Estimates for ideal, clean interfaces

## barium (110)–hafnium germanate (112) interface
surrogate r2SCAN+rVV10 results
remark: this method failed a lab check: a work of adhesion's change between two substrates
work of separation: 2.39 J/m²

## hafnium tritelluride (001)/PmPo (100) interface
surrogate r2SCAN+rVV10 results
work of separation: 0.9 J/m²

## calcium (100)/molybdenum (100) interface
surrogate r2SCAN+rVV10 results
work of separation: 1.85 J/m²

## Fm-3m TaN(100) on I4/mmm BaO2(001)
surrogate r2SCAN+rVV10 results
remark: this method failed a lab check: work of separation
work of separation: 1.83 J/m²

## titanium nitride (001)–β-gallia-structured alumina (100) interface
surrogate r2SCAN+rVV10 results
remark: this method failed a lab check: a work of adhesion's change between two substrates
work of separation: 0.61 J/m²

## iron diphosphide (101)/strontium oxide (100) interface
surrogate r2SCAN+rVV10 results
work of separation: 0.86 J/m²

## antimony (0001)/cobalt distannide (100) interface
surrogate r2SCAN+rVV10 results
work of separation: 0.58 J/m²

## Ti3AlN (110)/potassium hydride (100) interface
surrogate r2SCAN+rVV10 results
remark: this method failed a lab check: work of separation
work of separation: 1.28 J/m²

## platinum (111)/LiGa (110) interface
surrogate r2SCAN+rVV10 results
work of separation: 3.54 J/m²

## tin (100)–TiSi-terminated pentatitanium trisilicide (0001) interface
surrogate r2SCAN+rVV10 results
remark: this method has passed no lab check, and failed one on pairs that react
work of separation: 1.79 J/m²

## Pm-3m HoTl(110) on P63/mcm Nb5N6(0001)
surrogate r2SCAN+rVV10 results
work of separation: 2.53 J/m²

## Pd5B2 (100)/tungsten diselenide (0001) interface
surrogate r2SCAN+rVV10 results
remark: this method failed a lab check: work of separation
work of separation: 1 J/m²

## Y(0001) on ZrSi(210) (FeB structure)
surrogate r2SCAN+rVV10 results
remark: this method has passed no lab check, and failed one on pairs that react
work of separation: 2.5 J/m²

## nickel (001)–Si-terminated cobalt monosilicide (111) interface
surrogate r2SCAN+rVV10 results
remark: this method has passed no lab check, and failed one on pairs that react
work of separation: 4.32 J/m²

## scandium monogermanide (010)/dysprosium oxytelluride (101) interface
surrogate r2SCAN+rVV10 results
remark: this method failed a lab check: work of separation
work of separation: 1.25 J/m²

## F-43m ScPtSb(110) on F-43m BP(110)
surrogate r2SCAN+rVV10 results
work of separation: 1.89 J/m²

## dysprosium (10-10)/1T'-MoTe2 (001) interface
surrogate r2SCAN+rVV10 results
work of separation: 1.73 J/m²

## potassium magnesium fluoride (100)/InGaP2 (001) [zincblende (100)] interface
surrogate r2SCAN+rVV10 results
work of separation: 0.69 J/m²

## P213 PdGa(100) on Pm-3m ZrIr3(100)
surrogate r2SCAN+rVV10 results
work of separation: 3.79 J/m²

## platinum (111)–strontium molybdate (112) interface
surrogate r2SCAN+rVV10 results
remark: this method failed a lab check: a work of adhesion's change between two substrates
work of separation: 0.76 J/m²

## Pm-3m HfRu(111) on P63/mmc AuSn(0001)
surrogate r2SCAN+rVV10 results
work of separation: 4.08 J/m²

## zinc monoantimonide (100)/potassium fluoride (100) interface
surrogate r2SCAN+rVV10 results
work of separation: 0.15 J/m²

## P42/mnm TaO2(100) on C2/m TaAs2(10-1)
surrogate r2SCAN+rVV10 results
work of separation: 0.77 J/m²

## ditantalum silicide (101)/hexagonal molybdenum disulfide (0001) interface
surrogate r2SCAN+rVV10 results
remark: this method failed a lab check: work of separation
work of separation: 1.06 J/m²

## gold (111)/RbTbSe2 (10-14) interface
surrogate r2SCAN+rVV10 results
remark: this method failed a lab check: work of separation
work of separation: 0.77 J/m²

## P-6m2 TaN(10-10) on R-3m As(0001)
surrogate r2SCAN+rVV10 results
work of separation: 0.46 J/m²

## vanadium diboride (10-12)/germanium selenide (100) interface
surrogate r2SCAN+rVV10 results
remark: this method failed a lab check: work of separation
work of separation: 2.02 J/m²

## scandium oxide (100)/Ba2ZrS4 (001) interface
surrogate r2SCAN+rVV10 results
work of separation: 0.92 J/m²

## dimolybdenum boride (101)/La10Si8O3 (10-10) interface
surrogate r2SCAN+rVV10 results
work of separation: 2.92 J/m²

## Pm-3n V3Ge(110) on P3221 SiO2(01-11)
surrogate r2SCAN+rVV10 results
remark: this method failed a lab check: work of separation
work of separation: 2.77 J/m²

## hafnium ditelluride (0001)/Pt2Ge3 (100) interface
surrogate r2SCAN+rVV10 results
work of separation: 0.95 J/m²

## P4/mmm MnIr(110) on Im-3m K(100)
surrogate r2SCAN+rVV10 results
work of separation: 1.3 J/m²